Task: estimate the ML-r²SCAN+U result for cubic Ga2Co3CaSb2O12 [Pn-3] (at 300 K).
Answer: volumetric heat capacity at constant volume 2.98 MJ/(m³ K)

Task: estimate the ML-r²SCAN and HSE06 result for tetragonal MoBiSbO6 [P4_2nm].
Answer: largest energy harvesting figure of merit e_31,f²/ε 2.06 GPa

Task: estimate the ML-r2SCAN meta-GGA result for tetragonal RuBaAsO [P4/nmm].
Answer: bulk modulus under hydrostatic loading 77 GPa

Q: What does ML-r2SCAN meta-GGA give for CaSrSc4O8 [Pmc21]?
A: The n_max − n_min is 0.042.